Neural-network predictions for possibly hypothetical materials (not simulated directly)

monoclinic barium gold phosphide (Ba$_{2}$AuP$_{3}$) (space group P2$_{1}$/c) | ML-r2SCAN with spin–orbit coupling | E$_{g}$ (r2SCAN+SOC) 0.47 eV
orthorhombic barium neptunium copper selenide (Ba$_{2}$NpCu$_{2}$Se$_{5}$) (space group Pnma) | ML-r2SCAN with spin–orbit coupling | E$_{g}$ (r2SCAN+SOC) 0.56 eV
Sr4Zn3F14 (space group P-62m) | ML-r2SCAN with spin–orbit coupling | E$_{g}$ (r2SCAN+SOC) 5.64 eV
orthorhombic RbVO$_{2}$(SO$_{4}$) (space group Pbcm) | ML-r2SCAN with spin–orbit coupling | E$_{g}$ (r2SCAN+SOC) 2.18 eV
monoclinic francium niobium sulfide (Fr$_{3}$Nb$_{2}$S$_{11}$) (space group P2$_{1}$/c) | ML-r2SCAN with spin–orbit coupling | E$_{g}$ (r2SCAN+SOC) 1.76 eV
Na3Cd2PaSe6 (space group C2/m) | ML-r2SCAN with spin–orbit coupling | E$_{g}$ (r2SCAN+SOC) 1.47 eV
monoclinic rubidium vanadium iodide (RbVI$_{6}$) (space group C2/m) | ML-r2SCAN with spin–orbit coupling | E$_{g}$ (r2SCAN+SOC) 0.13 eV
triclinic BeS$_{2}$B$_{28}$ (space group P1) | ML-r2SCAN with spin–orbit coupling | E$_{g}$ (r2SCAN+SOC) 1.47 eV